We used a machine-learned model to estimate what the named method would give for every value below; these are not calculations or measurements. Some random noise has been added.

Within the ML-predicted r2SCAN+rVV10 approximation, the relaxed film-substrate work of separation for a film of Ru(0001) on LaAlO₃(10-14) (rhombohedral perovskite type) with boron impurities at 3.3e14 cm⁻² at the interface (remark: this method failed a lab check: a work of adhesion's change between two substrates) takes the value 1.7 J/m2.
[ML-predicted r2SCAN+rVV10] The work of separation after relaxation for the interface between Ru(0001) and MoO₃(100) (molybdite type) containing chlorine impurities at 1.4e15 cm⁻² (remark: this method failed a lab check: a work of adhesion's change between two substrates) is about 0.3 J/m2.
ML-predicted r²SCAN puts the impurity-modified work of separation for a layer of Os(0001) on a substrate of PdCoO₂(01-12) (delafossite type) with chlorine at a dose of 2.9e14 cm^-2 sandwiched between them (remark: not checked against measurements) at 0.3 J/m2.
According to ML-predicted r²SCAN, the work of separation (relaxed separated slabs minus the joined interface, per unit area, with the impurity on its preferred side) for the Ca(111)/C-terminated WC(0001) (tungsten carbide type) junction incorporating sulfur at a dose of 9.5e14 cm^-2 (remark: not checked against measurements) equals 0.1 J/m2.
Note on the Sb(0001)/TiSi(210) (FeB type) junction incorporating hydrogen impurities at 5.5e14 cm⁻² (remark: this method has passed no lab check, and failed one on pairs that react): relaxed adhesion energy (work per area to split the interface, minimized over which surface keeps the impurity) with ML-predicted r2SCAN+rVV10 is about 0.85 J/m2.
For the interface between Zn(0001) and LaScO₃(100) (orthorhombic perovskite type) containing hydrogen at a dose of 2.2e14 cm^-2 (remark: not checked against measurements), the ML-predicted r²SCAN relaxed interfacial work of separation is 0.7 J/m2.
For the relaxed work of adhesion for O-terminated PtCoO₂(0001) (delafossite type) coated with Ni(001), with chlorine at an areal density of 6.3 nm^-2 at the boundary (remark: not checked against measurements), the ML-predicted r²SCAN value is 0.0 J/m2.
For reference, the ML-predicted r²SCAN relaxed work of adhesion for the interface between Nb(110) and HfO₂(-111) (baddeleyite structure) containing 12.6 atoms/nm² of titanium (remark: not checked against measurements) is 2.08 J/m2.
The relaxed work of separation (impurity left on the energetically preferred surface) that ML-predicted r²SCAN assigns to Cu₃Au(111)/Al-terminated Ti₂AlN(0001) (211 MAX type) with zirconium at a coverage of 1/4 ML between film and substrate (remark: not checked against measurements) is 2.65 J/m2.
ML-predicted r2SCAN+rVV10 puts the work of separation (relaxed separated slabs minus the joined interface, per unit area, with the impurity on its preferred side) for the interface between Ir(001) and LiYF₄(112) (scheelite type) containing nitrogen at 1/2 monolayer coverage (remark: this method failed a lab check: a work of adhesion's change between two substrates) at 0.53 J/m2.
If you need the relaxed work of adhesion for the Au(111)/TiSi₂(010) (C49 structure) stack with a sheet density of 1.1e15 chlorine atoms per cm² between the layers (remark: not checked against measurements), ML-predicted r²SCAN gives about 0.15 J/m2.
Question: For Ag(111) on TaN-terminated Ta₂N(11-21) (ε-Fe2N type) with 0.93 ML of oxygen where the two meet (remark: this method has passed no lab check, and failed one on pairs that react), what is the work of separation (relaxed, with the impurity staying on whichever surface gives the lower energy) in ML-predicted r2SCAN+rVV10? Answer: 0.9 J/m2.
When a film of Nb(110) on Ta₂B(101) (CuAl2 type) with 1.1e15 atoms/cm² of zirconium at the interface (remark: this method has passed no lab check, and failed one on pairs that react) is treated with ML-predicted r2SCAN+rVV10, the relaxed work of adhesion is about 3.61 J/m2.
The ML-predicted r2SCAN+rVV10 functional places the relaxed separation work for the Mo(110)-on-ScB₂(10-11) (aluminium diboride type) interface carrying 6.0 atoms of silicon per square nanometre (remark: this method has passed no lab check, and failed one on pairs that react) at about 2.98 J/m2.
